Output of a DFT surrogate for materials that may not exist (not calculations):

ML-r2SCAN+rVV10 run on film of rhombohedral Pt2Te3(0001) on MAX-phase Ti2AlN(0001) (remark: this method failed a lab check) finished: W_sep = 2.39 J m-2
ML-r2SCAN+rVV10 run on Pm-3m Fe4N(110) on R-3m PtCoO2(01-12), fit 2 (remark: this method failed a lab check) finished: W_sep = 2.96 J m-2